Estimates from a network trained on simulations for materials that may not exist (not calculations).

At the ML-r²SCAN+rVV10 on a learned potential's paths level, Au interstitial migration in Sr-Au compound Sr7Au5 (C2/m, No. 12) (path: the easiest) shows an Em of 0.50 eV.
At the ML model of an optimally tuned hybrid with spin-orbit coupling level, Ba8Hf3Ge5O24 (I4/mmm, No. 139) shows a predicted band gap Eg of 5.20 eV.
At the ML-r²SCAN with HSE06 band edges level, the interface between V2C and O-terminated diamond(001) (remark: this method failed a lab check) shows a barrier height ΦBn of 3.28 eV.
At the ML-HSE06 + spin-orbit coupling level, the ZnTe/Mg0.1875Cd0.8125Se heterojunction, coherently strained to (110)-oriented ZnTe (remark: this method failed a lab check) shows a conduction band offset (Cd0.8125Mg0.1875Se relative to ZnTe) of -1.21 eV.